Estimates, from a fitted model

# ML-estimated resistivity [μΩ·cm]; ML-estimated Debye temperature θ_D [kelvins]; ML-estimated formation enthalpy [eV/at.]
Gd2Co12As7 is 200 358 -0.48
InIr3 is 74 223 -0.06
La4Ge3I5 is 90 162 -1.37
Hf2SO is 90 332 -2.15
Eu2IrAu3 is 48 161 -0.62
Ce3Rh is 270 130 -0.47
GdAlGa is 62 308 -0.64
V6Bi6Te is 300 190 -0.12
YbPd4P2 (P42/mnm) is 90 244 -0.88
Nb2CaRh is 35 265 -0.20
ErAl2Co2Ni3N2 is 76 432 -0.68
Ag0.98Pd0.02 is 1.9 229 -0.01
SmFe1.88Mn0.12Ge2 is 280 333 -0.51
Pt2In5 (P4/mbm) is 23 234 -0.46
InB4Os3 is 50 419 -0.16
Mn5NiFe2 is 100 413 -0.10